These calculated values have been blurred a little, so none is exact.

The entry for the orthorhombic SrSi6N8 (100)/wurtz-stannite AgCd2GaS4 (100) heterojunction records the approximate r²SCAN+rVV10 with HSE06 band edges band offset CBM(SrSi6N8) − CBM(AgCd2GaS4) as about 1.30 eV.
The approximate r²SCAN+rVV10 with HSE06 band edges band offset CBM(SiGe) − CBM(ScAl3N4) for the cubic SiGe (110)/monoclinic ScAl3N4 (010) [wurtzite (11-20)] heterojunction is -0.91 eV.
Modelling the rhombohedral InSe (0001)/SiO2 (001) [I-42d] heterojunction with approximate r²SCAN+rVV10 with HSE06 band edges, one finds that the band offset CBM(InSe) − CBM(SiO2) is about -3.3 eV.
The approximate r²SCAN+rVV10 with HSE06 band edges value of the band offset CBM(KErS2) − CBM(Bi2Te2S) for the rhombohedral KErS2 (10-11)/rhombohedral Bi2Te2S (0001) heterojunction (remark: 4f levels left out) is 2.38 eV.
Approximate r²SCAN+rVV10 with HSE06 band edges | Pmc21 AlInN2(010) [wurtzite (10-10)] on Ia-3 Lu2O3(100) | band offset CBM(AlInN2) − CBM(Lu2O3) | -2.5 eV
The entry for Cc Cu2SnS3(010) on F-43m AlAs(100) records the approximate r²SCAN+rVV10 with HSE06 band edges band offset CBM(Cu2SnS3) − CBM(AlAs) as -0.42 eV.
Evaluating the band offset CBM(Sc2O2S) − CBM(SiC) for P63/mmc Sc2O2S(0001) on 4H SiC(0001)A with approximate r²SCAN+rVV10 with HSE06 band edges gives 0.11 eV.
At the approximate r²SCAN+rVV10 with HSE06 band edges level, the band offset CBM(La2SiO5) − CBM(Sr2NBr) for P21/c La2SiO5(100) on R-3m Sr2NBr(0001) is about 2.82 eV.
The value we adopt for the approximate r²SCAN+rVV10 with HSE06 band edges band offset CBM(AlP) − CBM(LaAlO3) of the cubic AlP (110)/rhombohedral LaAlO3 (10-14) heterojunction is 0.21 eV.
The band offset CBM(PbZrO3) − CBM(CuGaTe2) that approximate r²SCAN+rVV10 with HSE06 band edges assigns to the antiferroelectric PbZrO3 (100)/tetragonal CuGaTe2 (110) heterojunction is 1.71 eV.
For the band offset CBM(MnO) − CBM(InGaAs2) of the cubic MnO (100)/tetragonal InGaAs2 (100) [zincblende (110)] heterojunction, approximate r²SCAN+rVV10 with HSE06 band edges yields 2.1 eV.
